Learned estimates of DFT results for materials that may not exist (not simulated directly).

## Sc3TiAu2Sb3 (space group P-62m)
ML-r2SCAN meta-GGA results
bulk modulus: 93 GPa

## ordered BaPd2As0.5P1.5 (space group P-4m2)
ML-r2SCAN meta-GGA results
bulk modulus: 94 GPa

## Cu3Se4 (space group P-3m1)
ML-r2SCAN+rVV10 results
bulk modulus: 58 GPa

## Tl2CBr (space group P63/mmc)
ML-r2SCAN meta-GGA results
bulk modulus: 28.6 GPa

## La3Ca7 (space group C2/m)
ML-r2SCAN meta-GGA results
bulk modulus: 18.7 GPa

## Ti2CoPt2CuAl2 (space group P-4m2)
ML-r2SCAN meta-GGA results
bulk modulus: 187 GPa

## YbMgHf2Te6 (space group Pmm2)
ML-r2SCAN meta-GGA results
bulk modulus: 33.2 GPa

## Lu2Zn2O5 (space group R-3m)
ML-r2SCAN meta-GGA results
bulk modulus: 145 GPa

## Pt2Al3Ge5 (space group P4/mmm)
ML-r2SCAN meta-GGA results
bulk modulus: 107 GPa

## Ca2Ni2In (space group Cmmm)
ML-r2SCAN+rVV10 results
bulk modulus: 59 GPa

## Mg3Ag2Si2 (space group I-42d)
ML-r2SCAN+rVV10 results
bulk modulus: 72 GPa

## Y3Au2Ga3 (space group Cmcm)
ML-r2SCAN meta-GGA results
bulk modulus: 90 GPa

## barium titanium trisulfide (space group Cc)
ML-r2SCAN meta-GGA results
bulk modulus: 40.9 GPa

## NbFeSi2 (space group Pbam)
ML-GGA-PBEsol results
bulk modulus: 217 GPa

## EuMn7O12 (space group Im-3)
ML-r2SCAN+U results
bulk modulus: 196 GPa

## AgSiP (space group R3m)
ML-r2SCAN meta-GGA results
bulk modulus: 75 GPa

## Mn2ZnGa (space group I4/mmm)
ML-r2SCAN meta-GGA results
bulk modulus: 96 GPa

## Cs3Li6Sb2As (space group Cc)
ML-r2SCAN meta-GGA results
bulk modulus: 16.6 GPa

## KFe2Au4 (space group I-42d)
ML-r2SCAN meta-GGA results
bulk modulus: 80 GPa

## SrSi6Sn6 (space group P6/mmm)
ML-r2SCAN meta-GGA results
bulk modulus: 58 GPa

## Ta3Ru4Zr (space group P4/mmm)
ML-r2SCAN meta-GGA results
bulk modulus: 248 GPa

## Y3ZrCu4 (space group P4/mmm)
ML-r2SCAN meta-GGA results
bulk modulus: 85 GPa

## Hf24Zr24TaSi15 (space group P312)
ML-r2SCAN meta-GGA results
bulk modulus: 126 GPa

## Ta2CuGa6 (space group C2/m)
ML-r2SCAN+rVV10 results
bulk modulus: 138 GPa